ML-r²SCAN predicts that In1 S5 Sc5 (C2/m) (remark: probably metallic, and in good metals electrons carry most of the heat) has a minimal lattice thermal conductivity (k_min) of 1.0 W/mK.
ML-r2SCAN+rVV10 gives Cs3 Hf3 K9 Mg8 Se24 Zr1 (C2/m) a formation energy with SOC of -1.5 eV per atom.
ML-r2SCAN+rVV10 predicts that As4 Sr3 Te3 (P2/c) has a splitting between the lowest and second-lowest conduction bands of 0.1 eV.
ML-r²SCAN gives Au5 K3 Pb1 (Imma) a largest principal value of ωp of 3.0 eV.
ML-r²SCAN predicts that Al8 Ru4 Sc4 Te1 W2 (P4/nmm) has a hyperbolic bandwidth of 0.00 eV.
ML-r²SCAN gives Ag1 Se1 Te1 Y1 (Pc) (at 300 K) a percentage of the inverse lifetime of heat-carrying phonons due to four-phonon collisions of 16.
ML-r²SCAN predicts that Bi1 Ca5 Ru2 (I4/mcm) has an atomization energy per atom of 3.5 eV per atom.
ML-r²SCAN gives Al1 Sc1 Ti1 (C2/m) a worst-axis resistivity scaling figure of merit ρ0 × λ of 47 ×10⁻¹⁶ Ω m².